ML-r2SCAN+rVV10 with HSE06 band edges gives a Cd(0001)/corundum-type Al2O3(0001) stack a ΦBn of 4.86 eV.
ML-r2SCAN+rVV10 with HSE06 band edges predicts that Nb(110) on MgTiO3(10−14) (ilmenite structure) has a ΦBn of 0.82 eV.
ML-r2SCAN+rVV10 with HSE06 band edges predicts that a CuZn(110)/Mg-ended KMgF3(001) stack has a ΦBn of 4.78 eV.
ML-r2SCAN+rVV10 with HSE06 band edges predicts that Au(001) on BeO(10−10) (wurtzite structure) has a ΦBn of 5.81 eV.
ML-r2SCAN+rVV10 with HSE06 band edges predicts that a Re(0001)/CaMoO4(001) stack has a ΦBn of 0.76 eV.
ML-r2SCAN+rVV10 with HSE06 band edges gives a CuPd(110)/LiF(001) stack a ΦBn of 6.39 eV.
ML-r2SCAN+rVV10 with HSE06 band edges gives Al(001) on BaF2(111) (fluorite structure) a ΦBn of 2.54 eV.
ML-r2SCAN+rVV10 with HSE06 band edges gives a Zn(0001)/LaAlO3(11−20) stack a ΦBn of 1.26 eV.
ML-r2SCAN+rVV10 with HSE06 band edges gives a Cu(001)/rutile-type TiO2(110) stack a ΦBn of 0.46 eV.
ML-r2SCAN+rVV10 with HSE06 band edges predicts that a Pb(001)/rutile-type TiO2(101) stack has a ΦBn of 0.40 eV.
ML-r2SCAN+rVV10 with HSE06 band edges predicts that a Sb(0001)/YTaO4(010) stack has a ΦBn of 1.52 eV.
ML-r2SCAN+rVV10 with HSE06 band edges predicts that a K(110)/YOF(0001) stack has a ΦBn of 0.96 eV.
ML-r2SCAN+rVV10 with HSE06 band edges predicts that a Ni(001)/TiO2-ended BaTiO3(001) stack has a ΦBn of 0.14 eV.
ML-r2SCAN+rVV10 with HSE06 band edges predicts that Fe(110) on AlN(11−20) (wurtzite structure) has a ΦBn of 2.76 eV.
ML-r2SCAN+rVV10 with HSE06 band edges gives a Zr(0001)/LaInO3(100) stack a ΦBn of 0.60 eV.
ML-r2SCAN+rVV10 with HSE06 band edges predicts that a V(110)/Li2CO3(001) stack has a ΦBn of 2.58 eV.